Learned estimates of DFT results for known or invented materials (not calculations)

formula & space group & case & functional & remark & result \\
\hline
α-W & - & dilute-limit Y incorporation & ML-r2SCAN meta-GGA & - & solution energy relative to the elemental solute 2.49 eV \\
melt-quenched amorphous gallium-germanium-arsenic-selenium-sulfur (6 at.% Ga, 23 at.% Ge, 10 at.% As, 30 at.% Se and 31 at.% S) & - & - & ML-r²SCAN+D3 & a learned potential made the glass & ΔE_form -0.23 eV/atom \\
amorphous Sb47Si12Te26Se15 & - & - & ML-r²SCAN+rVV10 & a learned potential made the glass & density 5.33 g/cc \\
melt-quenched amorphous Hf23.4Si10.8Al3O43.4N19.5 & - & - & ML-r2SCAN meta-GGA & a learned potential made the glass & static dielectric constant 15.8 \\
cubic SrTiO3 (110)/rhombohedral NaScO2 (0001) stack & - & - & ML-r²SCAN+rVV10 & this method failed a lab check & ideal work of separation 0.64 J m-2 \\
SiO2 & Pbcn, No. 60 & (001) surface plane & ML-r2SCAN meta-GGA & - & surface energy γ 1.56 J m-2 \\
KSc3SnS7 & P6_3, No. 173 & at 300 K & ML-r2SCAN meta-GGA & - & κ_lat without phonon-isotope scattering 1.48 W/(m·K) \\
InGaAs (In content 31.25%)/Si heterojunction, (001) orientation, at the in-plane lattice constant of GaAs & - & - & ML-HSE06 + spin-orbit coupling & this method failed a lab check & conduction band offset Ec(second layer) − Ec(first layer) -0.33 eV \\
Y2CuGe4O12 & P-1 & - & ML-r²SCAN+rVV10 & - & ΔHf -2.31 eV/atom \\
Y3AgSiSe7 & P63 & - & ML-DD-r²SCANH with spin-orbit coupling & - & estimated Eg 2.54 eV \\
La8CoFePt2 & P2/m & - & ML-r2SCAN meta-GGA & - & unscreened plasma frequency 2.22 eV \\
film of orthorhombic CrSBr (001) on cubic ZnSe (110) & - & - & ML-r²SCAN+rVV10 with HSE06 band edges & - & valence band offset Ev(film) − Ev(substrate) -0.80 eV \\
melt-quenched amorphous tantalum-nitrogen (85 at.% Ta and 15 at.% N, 2.413 g/cm3) & - & - & ML-r²SCAN+rVV10 & a learned potential made the glass & modulus of elasticity 204 GPa \\
ZnC6O3NH14Cl & P-1, No. 2 & - & ML-r²SCAN+rVV10 & - & bulk modulus K 16.6 GPa \\
Tb3ScO6 & Ia-3, No. 206 & - & ML-r2SCAN meta-GGA & - & modulus of rigidity (G) 66 GPa \\
amorphous Si82Li13B5 oxide & - & - & ML-r²SCAN with HSE06's shift & a learned potential made the glass; this method failed a lab check & estimated Tauc gap energy ET 7.52 eV \\